Machine-learning estimates, not calculations

Pnma Co2Si(100) on P213 PdGa(110) by ML-predicted r2SCAN+rVV10 -> ideal work of separation (W$_{sep}$) 3.71 J m⁻²
Pbam Bi2Al4O9(001) on I-42m Cu2CdSnS4(001) by ML-predicted r2SCAN+rVV10 -> ideal work of separation (W$_{sep}$) 0.39 J m⁻²
F-43m YPtSb(110) on Cmcm CsCuO(110) by ML-predicted r2SCAN+rVV10 -> ideal work of separation (W$_{sep}$) 0.41 J m⁻²
ZrN (100) [Fm-3m]/LiC (101) [Immm] stack by ML-predicted r2SCAN+rVV10 (remark: this method failed a lab check: work of separation) -> ideal work of separation (W$_{sep}$) 1.3 J m⁻²
CsAgO (110) [I4/m]/Ge$_2$ON$_2$ (110) [Cmc2$_1$] stack by ML-predicted r2SCAN+rVV10 -> ideal work of separation (W$_{sep}$) 0.99 J m⁻²
Ca (100) [Fm-3m]/Y$_3$Ge$_5$ (001) [Fdd2] stack by ML-predicted r2SCAN+rVV10 -> ideal work of separation (W$_{sep}$) 1.93 J m⁻²
P213 PdGa(100) on P4/mbm Mo3B2(100) by ML-predicted r2SCAN+rVV10 -> ideal work of separation (W$_{sep}$) 3.24 J m⁻²
TiRu (100) [Pm-3m]/AlB$_2$ (0001) [P6/mmm] stack by ML-predicted r2SCAN+rVV10 -> ideal work of separation (W$_{sep}$) 5.53 J m⁻²